Q: What does ML-r²SCAN give for LaPd3/c-BN(001)?
A: The interfacial energy is 3.7 J m-2.

Task: estimate the ML-r²SCAN result for La3In/ZnO(000-1).
Answer: interfacial energy -6.3 J m-2

Task: estimate the ML-r²SCAN result for Pd2Ge on GaN(0001).
Answer: interfacial energy 1.8 J m-2

Q: What does ML-r²SCAN give for CoAl/CdSe(0001)?
A: The interfacial energy is 1.0 J m-2.

Q: What does ML-r²SCAN give for La4Rh3/CdTe(001)?
A: The interfacial energy is -1.1 J m-2.

Task: estimate the ML-r²SCAN result for Ca2N/BeTe(001).
Answer: interfacial energy -1.0 J m-2

Q: What does ML-r²SCAN give for PdTe2/GaN(0001)?
A: The interfacial energy is 1.4 J m-2.

Q: What does ML-r²SCAN give for ErZn12 on SiGe(001)?
A: The interfacial energy is 0.8 J m-2.

Task: estimate the ML-r²SCAN result for Co2Si/AlSb(001).
Answer: interfacial energy 1.3 J m-2

Task: estimate the ML-r²SCAN result for MoPt2Si3/GaN(0001).
Answer: interfacial energy 1.1 J m-2

Task: estimate the ML-r²SCAN result for AuGa on α-Ga2O3(11-20).
Answer: interfacial energy 1.0 J m-2

Task: estimate the ML-r²SCAN result for WC/H-terminated diamond(111).
Answer: interfacial energy 2.8 J m-2

Q: What does ML-r²SCAN give for NbCr2/CdSe(0001)?
A: The interfacial energy is 0.5 J m-2.

Task: estimate the ML-r²SCAN result for MoIr/BAs(001).
Answer: interfacial energy 1.5 J m-2

Task: estimate the ML-r²SCAN result for Nb3Ga/CdZnTe2(001).
Answer: interfacial energy 0.7 J m-2

Q: What does ML-r²SCAN give for Mo2S3/GaN(000-1)?
A: The interfacial energy is 1.6 J m-2.

Q: What does ML-r²SCAN give for NbSn2 on AlGaN2(000-1)?
A: The interfacial energy is 1.6 J m-2.

Task: estimate the ML-r²SCAN result for ScZn/Cd2SeTe(110).
Answer: interfacial energy -0.6 J m-2

Q: What does ML-r²SCAN give for Cu2As/Cd2SeTe(001)?
A: The interfacial energy is 0.4 J m-2.

Task: estimate the ML-r²SCAN result for CuS2/3C-SiC(001).
Answer: interfacial energy 0.4 J m-2

Task: estimate the ML-r²SCAN result for Mo5Si3/AlP(001).
Answer: interfacial energy 1.6 J m-2

Task: estimate the ML-r²SCAN result for Nb3Ge/α-Ga2O3(0001).
Answer: interfacial energy -0.8 J m-2

Q: What does ML-r²SCAN give for Hf5Ge3 on AlN(0001)?
A: The interfacial energy is 2.1 J m-2.

Q: What does ML-r²SCAN give for Yb3Ge5 on α-Ga2O3(0001)?
A: The interfacial energy is -2.7 J m-2.